Within ML-r2SCAN, InMgSiP₃ (P4̄, no. 81) (absolute temperature 300 K) is found to have an isotope-pure lattice thermal conductivity (LTC) of 18 W/(m K). CsPr2V2H6S6O6 (R-3m) (at 300 K) was studied in ML-r2SCAN, where its isotope-pure lattice thermal conductivity (LTC) equals 1.3 W/(m K).